Estimates, from a fitted model

# ML-estimated high-frequency permittivity; ML-estimated T_m [kelvin]
NiSe3Cl14: 4.00, 421
GeC: 7.3, 2030
Li3Al3Sb4Te12: 12.0, 855
BaNaInS3: 4.62, 1232
NbCd2InGa2O9: 4.09, 1675
NiO4Sm2: 4.67, 2177
Ta0.5Nb1.5CoO6: 5.3, 1803
Sr2Pb2Fe12S22: 10.8, 1222